# Values estimated by a neural network (not first-principles results)

Calculations on the (001) surface of Ga2S3 (C2/c) with ML-r2SCAN+rVV10 yield a surface energy of 0.3 J/m2.
With ML-r2SCAN+rVV10, we obtain for a-As$_{24}$Al$_{18}$Sb$_{13}$Se$_{45}$ (remark: a learned potential made the glass) a density of 4.5 g/cm³.
Calculations on the rhenium(0001)/single-layer hafnium diselenide junction with ML-r2SCAN+rVV10 with HSE06 band edges (remark: this method failed a lab check) yield an electron barrier of 0.2 eV.
With ML-r2SCAN, we obtain for AuBi$_6$Se$_2$Te$_3$ (C2/m, No. 12) a plasma frequency of 4.4 eV.